Surrogate-model predictions

| Crystal | Space group | System | Method | Migration barrier [eV] |
|---|---|---|---|---|
| In2O3 | Ia-3 | Sn migration by the interstitial mechanism, bixbyite, charge +2 | estimated DFT-r2SCAN | 1.41 |
| bixbyite Y₂O₃ | Ia3̄ | migration of the As_{O}–V_{O} pair, singly positive | estimated DFT-r2SCAN | 2.21 |
| BN | F-43m | Cu migration by the interstitial mechanism, zinc-blende, charge 0 | ML-predicted DFT-HSE06 | 0.85 |
| Si2N2O | Cmc21 | Mo migration by the interstitial mechanism, orthorhombic, charge 0 | ML-estimated DFT-r2SCAN | 0.65 |
| θ-Al₂O₃ | C2/m | interstitial F (Fᵢ) diffusion, singly positive | estimated DFT-r2SCAN | 1.39 |
| zinc-blende BAs | F4̄3m | interstitial Pd (Pdᵢ) diffusion, net charge 0 | ML-predicted DFT-r2SCAN | 1.04 |
| SiC | F-43m | Mo migration by the vacancy mechanism, 3C, on Si's site, paired with a vacancy of Si, charge +2 | surrogate DFT-r2SCAN | 5.62 |
| zinc-blende AlAs | F4̄3m | interstitial Mo (Moᵢ) diffusion, singly positive | surrogate DFT-HSE06 | 1.55 |
| bulk 2H-WS₂ | P6₃/mmc | interstitial Si (Siᵢ) diffusion, net charge +4 | ML-predicted DFT-HSE06 | 1.75 |
| AlN | P63mc | Mo migration by the vacancy mechanism, wurtzite, on Al's site, paired with a vacancy of Al, charge 0 | ML-DFT-r2SCAN | 3.06 |
| zinc-blende CdTe | F4̄3m | interstitial Be (Beᵢ) diffusion, doubly positive | ML-DFT-r2SCAN | 0.68 |
| NiSi2 | Fm-3m | W migration by the vacancy mechanism, fluorite-type, on Si's site, paired with a vacancy of Si | ML-DFT-r2SCAN | 2.13 |